# Predictions of a model fitted to DFT for possibly hypothetical materials (not calculations)

| Formula | Space group | System | Theory | Remark | (+/0) thermodynamic transition level above the valence band edge [eV] |
|---|---|---|---|---|---|
| Ag1 Cu3 O2 | R$\bar{3}$m, #166 | Mg$_{\mathrm{Cu}}$ defect | ML-r²SCAN with HSE06 band edges | further charges may be stable | 1.68 |
| CaMgGe | Pnma | Tb on Ca's site | ML-r²SCAN with HSE06 band edges | further charges may be stable; 4f levels left out | 0.28 |
| Sc1 Se3 Y1 | C2/m, #12 | Ti$_{\mathrm{Y}}$ defect | ML-HSE06 | further charges may be stable | 0.60 |
| O6 Te1 W1 | R$\bar{3}$, #148 | O$_{\mathrm{i}}$ defect | ML-DD-RSH-CAM | further charges may be stable | 3.08 |
| plumbous oxide | Fm$\bar{3}$m, #225 | Sb$_{\mathrm{Pb}}$ defect | ML-DD-RSH-CAM | further charges may be stable | 1.88 |
| Ge2 Mg1 O5 | P$\bar{1}$, #2 | Cr$_{\mathrm{Mg}}$ defect | ML-r²SCAN with HSE06 band edges | further charges may be stable | 3.86 |
| Bi3 Ga1 Se8 Zn2 | C2/m, #12 | Si$_{\mathrm{Ga}}$ defect | ML-r²SCAN+rVV10 with HSE06 band edges | further charges may be stable | 0.94 |
| K1 Sc1 Se2 | P6$_3$/mmc, #194 | Br$_{\mathrm{Se}}$ defect | ML-DD-RSH-CAM | further charges may be stable | 2.57 |
| Ag2In2Se3S | C2 | interstitial H | ML-r²SCAN+rVV10 with HSE06 band edges | further charges may be stable | 1.11 |
| Ca2 Mg1 S3 | P$\bar{3}$m1, #164 | Cl$_{\mathrm{S}}$ defect | ML-r²SCAN+rVV10 with HSE06 band edges | further charges may be stable | 3.55 |
| zinc antimonate | P4$_2$/mnm, #136 | Cl$_{\mathrm{O}}$ defect | ML-r²SCAN with HSE06 band edges | further charges may be stable | 2.75 |
| YCuO2 | P63/mmc | interstitial Y | ML-r²SCAN with HSE06 band edges | further charges may be stable | 2.47 |
| Ca1 Mg1 Se1 Te1 | P6$_3$mc, #186 | Se$_{\mathrm{i}}$ defect | ML-HSE06 | further charges may be stable | 0.29 |
| Ba2Sn5N8 | Pmn21 | O on N's site | ML-r²SCAN with HSE06 band edges | further charges may be stable | 1.83 |
| dilithium selenide | Fm$\bar{3}$m, #225 | H$_{\mathrm{Se}}$ defect | ML-r²SCAN+rVV10 with HSE06 band edges | further charges may be stable | 1.53 |
| Mg3 N4 W1 | Pmn2$_1$, #31 | Li$_{\mathrm{Mg}}$ defect | ML-HSE06 | further charges may be stable | 0.22 |
| HgZnS2 | Pmn21 | interstitial H | ML-r²SCAN with HSE06 band edges | further charges may be stable | 1.47 |
| Au2 Co5 Cu2 O9 | R$\bar{3}$m, #166 | Li$_{\mathrm{i}}$ defect | ML-HSE06 | further charges may be stable | 1.86 |
| Cd1 Cu2 Ge1 Se3 Te1 | Cm, #8 | Nd$_{\mathrm{Cd}}$ defect | ML-r²SCAN+rVV10 with HSE06 band edges | further charges may be stable; 4f levels left out | 0.77 |
| Cs2NaScF6 | Fm-3m | O on F's site | ML-r²SCAN with HSE06 band edges | further charges may be stable | 1.82 |
| As1 O3 Sb1 | P2$_1$/c, #14 | S$_{\mathrm{As}}$ defect | ML-r²SCAN+rVV10 with HSE06 band edges | further charges may be stable | 2.45 |
| o-trizirconium tetranitride | - | O$_{\mathrm{N}}$ defect | ML-HSE06 | further charges may be stable | 1.96 |
| strontium chloride fluoride | P4/nmm, #129 | V$_{\mathrm{F}}$ defect | ML-HSE06 | further charges may be stable | 5.50 |
| BaLu2O4 | Pnma | O vacancy | ML-DD-RSH-CAM | further charges may be stable | 4.99 |
| CdAl2O4 | Fd-3m | O vacancy | ML-DD-RSH-CAM | further charges may be stable | 4.18 |
| sodium tetrafluoroaurate(III) | C2/c, #15 | V$_{\mathrm{F}}$ defect | ML-DD-RSH-CAM | further charges may be stable | 4.19 |
| La3GaSe6 | Cmc21 | Se vacancy | ML-HSE06 | further charges may be stable | 2.35 |
| Al2 Cu3 Ga1 Se6 | C2, #5 | Zn$_{\mathrm{Cu}}$ defect | ML-r²SCAN with HSE06 band edges | further charges may be stable | 1.86 |
| O4 W1 Zn2 | C2/c, #15 | F$_{\mathrm{O}}$ defect | ML-r²SCAN with HSE06 band edges | further charges may be stable | 0.83 |
| CuInO2 | R-3m | Mg on Cu's site | ML-r²SCAN with HSE06 band edges | further charges may be stable | 1.62 |
| Mo2 O11 P2 | Pnma, #62 | Li$_{\mathrm{i}}$ defect | ML-DD-RSH-CAM | further charges may be stable | 4.46 |
| Li1 Lu1 Te2 | R$\bar{3}$m, #166 | V$_{\mathrm{Te}}$ defect | ML-r²SCAN+rVV10 with HSE06 band edges | further charges may be stable | 1.43 |